Estimates for ideal, clean interfaces

Compound, Theory, Remark, Work of separation [J/m²]
Ca(001) on N-ended MoN(11−20) (δ-MoN structure), estimated r²SCAN+rVV10, "this method has passed no lab check, and failed one on pairs that react", 2.42